Throughout this document, values are a machine-learned model's estimates of what the named functional would produce, not calculations or measurements. Some random noise has been added.

At the ML-predicted HSE06 level, the pair binding energy (energy released on pairing) for neutral defects for the complex formed by Al substituting for Si and Na at an interstitial site in zinc-blende Si0.5Ge0.5 (chemically ordered alloy) is 1.5 eV.
What does ML-predicted HSE06 give for the binding energy E$_{b}$ (positive = bound) for neutral pair from neutral constituents of Na on Ge's site next to Ta on Ge's site in zinc-blende SiGe (F-43m, an ordered alloy)? 1.3 eV.
Applied to Al replacing Si neighboring Be replacing Ge in zinc-blende SiGe (chemically ordered alloy), ML-predicted HSE06 gives the association energy for neutral pair from neutral constituents (> 0 is attractive) as 0.2 eV.
If ML-predicted HSE06 is used for a defect pair of Ca at a substitutional site and interstitial Al in α-Ge, the resulting binding energy (positive if they attract) (between neutral defects) is about 2.1 eV.
The value we adopt for the ML-predicted HSE06 attachment energy (one extra neutral interstitial joining a neutral cluster, positive if bound) of the S2V complex in diamond cubic Si (Fd-3m) with the Fe interstitial attached is 2.2 eV.
The ML-predicted HSE06 number for the binding energy of the complex (isolated defects minus complex) for neutral pair from neutral constituents of silicon at a substitutional site neighboring aluminum at an interstitial site in diamond-cubic germanium is 0.3 eV.
